Surrogate-model predictions

| formula | theory | remark | result |
|---|---|---|---|
| Ir$_2$Si(001) deposited on vanadium(100) | ML-r2SCAN+rVV10 | - | work of separation (WoS) 5.56 J/m2 |
| trigonal lanthanum oxide (0001) deposited on lanthanum fluorosulfide (001) | ML-r2SCAN+rVV10 | - | work of separation (WoS) 0.81 J/m2 |
| P3121 IrGe4(10-11) on Fm-3m NbN(100) | ML-r2SCAN+rVV10 | - | work of separation (WoS) 1.76 J/m2 |
| yttrium disilicate (111)/palladium(001) interface | ML-r2SCAN+rVV10 | this method failed a lab check: a work of adhesion's change between two substrates | interfacial cleavage energy 0.99 J/m2 |
| La$_2$BiO$_2$(103) deposited on potassium nitrate (11$\bar{2}$0) | ML-r2SCAN+rVV10 | this method failed a lab check: work of separation | work of separation (WoS) 0.69 J/m2 |
| LaCuO$_3$(11$\bar{2}$0) deposited on HfRu(110) | ML-r2SCAN+rVV10 | - | work of separation (WoS) 4.83 J/m2 |
| Sr$_3$Sn$_2$O$_7$(100) deposited on tetraindium triselenide (010) | ML-r2SCAN+rVV10 | - | work of separation (WoS) 0.45 J/m2 |
| Pm-3m TiRu(110) on P21/c SrBiO3(010) | ML-r2SCAN+rVV10 | this method failed a lab check: work of separation | work of separation (WoS) 4.33 J/m2 |
| F-43m GaAs(110) on F-43m DyNiSb(110) | ML-r2SCAN+rVV10 | - | work of separation (WoS) 1.29 J/m2 |
| Pd$_3$S(001) deposited on CoGa(110) | ML-r2SCAN+rVV10 | - | work of separation (WoS) 2.36 J/m2 |
| ThNi$_2$(0001) deposited on dimolybdenum carbide (010) | ML-r2SCAN+rVV10 | - | work of separation (WoS) 4.73 J/m2 |
| PtCoO$_2$(11$\bar{2}$0) deposited on magnesium oxide (100) | ML-r2SCAN+rVV10 | this method failed a lab check: work of separation | work of separation (WoS) 1.07 J/m2 |